## silver(111) bonded to antimony trioxide (100)
ML-r²SCAN+rVV10 results
remark: this method failed a lab check
interfacial work of separation: 0.36 J/m^2

## CoAl(110) on InTaO4(010) (wolframite structure)
ML-r²SCAN+rVV10 results
remark: this method failed a lab check
interfacial work of separation: 1.68 J/m^2

## nickel(001) bonded to lanthanum gallate (120)
ML-r²SCAN+rVV10 results
remark: this method failed a lab check
interfacial work of separation: 1.74 J/m^2

## Pt3Sn(111) on MoB(112) (α-MoB structure)
ML-r²SCAN+rVV10 results
remark: this method failed a lab check
interfacial work of separation: 3.51 J/m^2

## CoAl(110) on InTaO4(−111) (wolframite structure)
ML-r²SCAN+rVV10 results
remark: this method failed a lab check
interfacial work of separation: 1.60 J/m^2

## chromium(110) bonded to scandium phosphate (100)
ML-r²SCAN+rVV10 results
remark: this method failed a lab check
interfacial work of separation: 1.11 J/m^2

## TiN(001) on ZnWO4(010) (wolframite structure)
ML-r²SCAN+rVV10 results
remark: this method failed a lab check
interfacial work of separation: 1.10 J/m^2

## palladium(111) bonded to zinc oxide (11$\bar{2}$0)
ML-r²SCAN+rVV10 results
remark: this method failed a lab check
interfacial work of separation: 1.55 J/m^2

## platinum(111) bonded to hafnium nitride (110)
ML-r²SCAN+rVV10 results
remark: this method failed a lab check
interfacial work of separation: 4.60 J/m^2

## Ni(001) on CuAlO2(01−12) (delafossite structure)
ML-r²SCAN+rVV10 results
remark: this method failed a lab check
interfacial work of separation: 1.75 J/m^2

## AgMg(110) bonded to Ta-terminated ditantalum nitride (10$\bar{1}$1)
ML-r²SCAN+rVV10 results
remark: this method failed a lab check
interfacial work of separation: 3.02 J/m^2

## bismuth(0001) bonded to sodium oxide (111)
ML-r²SCAN+rVV10 results
remark: this method failed a lab check
interfacial work of separation: 0.30 J/m^2

## vanadium(110) bonded to nickel germanide (210)
ML-r²SCAN+rVV10 results
remark: this method failed a lab check
interfacial work of separation: 3.72 J/m^2

## Pt$_3$Sn(111) bonded to lanthanum gallate (010)
ML-r²SCAN+rVV10 results
remark: this method failed a lab check
interfacial work of separation: 1.94 J/m^2

## copper(111) bonded to PdCoO$_2$(01$\bar{1}$2)
ML-r²SCAN+rVV10 results
remark: this method failed a lab check
interfacial work of separation: 2.11 J/m^2

## AgMg(110) on Y-ended YB2(0001) (aluminium diboride structure)
ML-r²SCAN+rVV10 results
remark: this method failed a lab check
interfacial work of separation: 2.17 J/m^2